Output of a DFT surrogate for real and hypothetical materials:

1. Sn4As2Se (space group C2/m): ML-r2SCAN+rVV10 formation energy from the elements -0.14 eV atom⁻¹